{"compound": "YAs2B2", "space_group": "Fddd", "method": "ML-DFT-r2SCAN", "imaginary part of the interband dielectric function at 3 eV": 11.1}
{"compound": "Hf4PdC3", "space_group": "R-3m", "method": "ML-DFT-r2SCAN", "imaginary part of the interband dielectric function at 3 eV": 10.3}